Machine-learning estimates, not calculations

Q: What does estimated HSE06 give for Ga on Si's site next to Ta on Si's site in beta-Si3N4 in P63/m (remark: shallow levels aren't counted)?
A: The (+1/0) level relative to the valence band maximum is 0.03 eV.

Task: estimate the ML-predicted HSE06 result for a chlorine dopant on a silicon site complexed with cobalt in an interstitial position in zinc-blende carborundum.
Answer: complex binding energy for Cl_Si• + Coᵢ• ⇌ (Cl_Si-Coᵢ)•• (positive if bound) 0.34 eV

Q: What does estimated HSE06 give for a gallium dopant on a silicon site complexed with a sodium dopant on a silicon site in alpha-quartz silicon(IV) oxide?
A: The complex binding energy for Ga_Si′ + Na_Si′′′ ⇌ (Ga_Si-Na_Si)′′′′ (positive if bound) is -2.19 eV.

Q: What does ML-estimated HSE06 give for an oxygen substitutional complexed with potassium in an interstitial position in carbon in Fd3̄m (remark: shallow levels aren't counted)?
A: The (+2/+1) level relative to the valence band maximum is 0.56 eV.

Q: What does ML-predicted HSE06 give for Mg on Al's site next to interstitial F in theta-Al2O3 in C2/m (remark: shallow levels aren't counted)?
A: The (-1/-2) level relative to the valence band maximum is 2.23 eV.

Task: estimate the surrogate HSE06 result for lithium in an interstitial position complexed with nickel in an interstitial position in elemental silicon.
Answer: complex binding energy for Fermi level at the valence band maximum (positive if bound) 0.08 eV

Task: estimate the ML-estimated r²SCAN result for arsenic diffusing interstitially in gallium monophosphide (q=+1).
Answer: migration barrier 0.61 eV

Task: estimate the ML-estimated r²SCAN result for zirconium diffusing interstitially in orthorhombic yttrium(III) fluoride (q=+2).
Answer: migration barrier 1.68 eV

Task: estimate the surrogate HSE06 result for germanium diffusing interstitially in zinc-blende boron nitride (q=0).
Answer: migration barrier 1.94 eV

Q: What does estimated HSE06 give for an aluminum dopant on a gallium site complexed with a gallium-on-nitrogen antisite in gallium mononitride?
A: The complex binding energy for Al_Ga× + Ga_N′ ⇌ (Al_Ga-Ga_N)′ (positive if bound) is -0.09 eV.

Q: What does estimated HSE06 give for a scandium dopant on a hafnium site complexed with a silicon dopant on a hafnium site in baddeleyite-type hafnium(IV) oxide?
A: The complex binding energy for Sc_Hf′ + Si_Hf× ⇌ (Sc_Hf-Si_Hf)′ (positive if bound) is 0.25 eV.

Task: estimate the estimated HSE06 result for an aluminum dopant on a germanium site complexed with a silicon dopant on a germanium site in α-quartz germanium(IV) oxide.
Answer: complex binding energy for Al_Ge• + Si_Ge× ⇌ (Al_Ge-Si_Ge)• (positive if bound) 0.24 eV

Task: estimate the estimated HSE06 result for a niobium dopant on a lanthanum site complexed with chlorine in an interstitial position in A-lanthanum sesquioxide (remark: shallow levels aren't counted).
Answer: (-2/-3) level relative to the valence band maximum 5.15 eV

Task: estimate the ML-predicted r²SCAN result for the iron–vacancy pair moving on the gallium sublattice in gallium monoarsenide (q=-5).
Answer: migration barrier 1.91 eV

Task: estimate the ML-HSE06 result for a silver dopant on a zirconium site complexed with an yttrium dopant on a zirconium site in ordered Hf₀.₅Zr₀.₅O₂ in Pc (ordered alloy structure).
Answer: complex binding energy for Ag_Zr× + Y_Zr′ ⇌ (Ag_Zr-Y_Zr)′ (positive if bound) 0.46 eV

Task: estimate the surrogate r²SCAN result for the arsenic–vacancy pair moving on the titanium sublattice in titanium(III) nitride.
Answer: migration barrier 3.5 eV

Q: What does surrogate HSE06 give for a fluorine dopant on a tellurium site complexed with beryllium in an interstitial position in cadmium(II) telluride?
A: The complex binding energy for neutral pair from neutral constituents (positive if bound) is 1.51 eV.

Task: estimate the ML-HSE06 result for In on Ga's site next to Li on Ga's site in beta-Ga2O3 in C2/m.
Answer: complex binding energy for In_Ga× + Li_Ga× ⇌ (In_Ga-Li_Ga)× (positive if bound) 0.08 eV

Task: estimate the ML-estimated HSE06 result for Mg on Al's site next to Ti on Al's site in rhombohedral LaAlO3 in R-3c.
Answer: complex binding energy for Mg_Al′ + Ti_Al• ⇌ (Mg_Al-Ti_Al)× (positive if bound) 0.24 eV

Q: What does ML-HSE06 give for Si on Mo's site next to interstitial F in 2H-MoS2 in P63/mmc?
A: The complex binding energy for Fermi level in the middle of the gap (positive if bound) is 0.06 eV.

Q: What does estimated r²SCAN give for the gold–vacancy pair moving on the titanium sublattice in C54 titanium disilicide?
A: The migration barrier is 4.44 eV.

Task: estimate the surrogate HSE06 result for an iron dopant on an indium site complexed with a lithium dopant on an indium site in indium monophosphide (remark: shallow levels aren't counted).
Answer: (-2/-3) level relative to the valence band maximum 1.34 eV

Task: estimate the ML-r²SCAN result for the chromium–vacancy pair moving on the nitrogen sublattice in rock-salt zirconium(III) nitride.
Answer: migration barrier 3.77 eV

Q: What does surrogate HSE06 give for an indium dopant on a zirconium site complexed with a tin dopant on a zirconium site in monoclinic zirconium(IV) oxide?
A: The complex binding energy for In_Zr′ + Sn_Zr× ⇌ (In_Zr-Sn_Zr)′ (positive if bound) is 0.09 eV.